Predictions of a model fitted to DFT for known or invented materials (not calculations):

When Rb2LiTlCl6 (space group Fm-3m) is calculated with ML-r2SCAN+rVV10, the conduction-band effective mass is 0.5 m_0.

When amorphous Si–Al–O–N (34.3 at.% Si, 4.2 at.% Al, 34.4 at.% O and 27 at.% N) is calculated with ML-r2SCAN+rVV10 (remark: a learned potential made the glass), the Young's modulus E is 154 GPa.